Machine-learning estimates, not calculations

The (Li_{Mo}–W_{Mo}) defect complex in 2H-moly disulfide (P63/mmc) was studied in surrogate HSE (remark: shallow levels aren't counted), where its (3−/2−) defect level above the top of the valence band equals 1.05 eV.
Br on O's site next to a vacancy of La in rhombohedral LaAlO3 (R-3c) was studied in ML-estimated HSE, where its binding energy of the complex (positive = bound) for Fermi energy at mid-gap equals 1.44 eV.
The (Pt_{C}–Mn_{i}) defect complex in cubic carbon (C) (Fd-3m) was studied in ML-predicted HSE, where its binding energy of the complex (positive = bound) for neutral pair from neutral constituents equals 5.13 eV.
Within estimated r²SCAN, migration of the Ge interstitial in indium monophosphide (InP) (+4 charge state) is found to have a migration barrier of 1.92 eV.
Within ML-estimated r²SCAN, migration of the Bi interstitial in zinc monoselenide (ZnSe) (-1 charge state) is found to have a migration barrier of 0.87 eV.
Mn migration by the interstitial mechanism in ZnTe (F-43m) (zinc-blende, charge +2) was studied in ML-r²SCAN, where its migration barrier equals 0.68 eV.
The (Mo_{Al}–H_{i}) defect complex in aluminium nitride (AlN) was studied in ML-estimated HSE (remark: shallow levels aren't counted), where its (3+/4+) defect level above the top of the valence band equals 0.5 eV.
Within ML-HSE, the (V_{In}–Fe_{i}) defect complex in monoclinic indium gallium zinc oxide (InGaZnO4) (P2/m) (an ordered alloy) is found to have a binding energy of the complex (positive = bound) for V_{In}^{0} + Fe_{i}^{3+} → (V_{In}-Fe_{i})^{3+} of 3.63 eV.